Within ML-r²SCAN, MgPtCu4 [F-43m] is found to have a universal anisotropy index of 0.078.
Within ML-r²SCAN, Ga2Fe3PdGe4 [P-4m2] is found to have a universal anisotropy index of 0.46.
Ti2Pd4Ag3 [P-3m1] was studied in ML-r²SCAN, where its universal anisotropy index equals 2.66.
Ca2CdAsP [Cmc2_1] was studied in ML-r2SCAN+rVV10, where its universal anisotropy index equals 0.29.
Mg2MnO3 [C2/c] was studied in ML-r2SCAN+U, where its universal anisotropy index equals 0.153.
Within ML-r2SCAN+rVV10, Cs2NaInSb2 [Cmce] is found to have a universal anisotropy index of 0.49.
Ag3Be3Ga2 [C2/m] was studied in ML-r²SCAN, where its universal anisotropy index equals 3.3.
Within ML-r²SCAN, Y2ZrTi27CrS12 [P1] is found to have a universal anisotropy index of 0.243.
La4Ag2RhAl [Pmmn] was studied in ML-r²SCAN, where its universal anisotropy index equals 0.76.
Within ML-r²SCAN, Zr9Si2GeO24 [C2/m] is found to have a universal anisotropy index of 2.19.
Zn4MoN4 [P21/c] was studied in ML-r²SCAN, where its universal anisotropy index equals 0.57.
Within ML-r²SCAN, Ti2Ni2Pt2WAl [P-4m2] is found to have a universal anisotropy index of 4.6.
K2Li2SiO4 [P-1] was studied in ML-r²SCAN, where its universal anisotropy index equals 0.68.
Al2Zn9NiAu5 [C2/m] was studied in ML-r²SCAN, where its universal anisotropy index equals 1.78.
NdNi2As2 [I4/mmm] was studied in ML-r²SCAN, where its universal anisotropy index equals 0.48.
NdAu2La [Fm-3m] was studied in ML-r²SCAN, where its universal anisotropy index equals 0.094.
LiPa2Ru4Sn [P4/mmm] was studied in ML-r²SCAN, where its universal anisotropy index equals 0.228.
Within ML-r²SCAN, Ag4P3 [Immm] is found to have a universal anisotropy index of 2.36.
Ca2TaIrO6 [R-3m] was studied in ML-r2SCAN+U, where its universal anisotropy index equals 1.44.
Within ML-r²SCAN, PtGaGe [F-43m] is found to have a universal anisotropy index of 0.36.
ScHf4Zr3C8 [R-3m] was studied in ML-r²SCAN, where its universal anisotropy index equals 0.0164.
Within ML-r²SCAN, Ti4Pd20AgAu11In4 [Pmmn] is found to have a universal anisotropy index of 0.52.
Within ML-r²SCAN, Gd3Ge2O8Cl [C2/c] is found to have a universal anisotropy index of 0.54.
Within ML-r²SCAN, PdGe5 [P6/mmm] is found to have a universal anisotropy index of 1.24.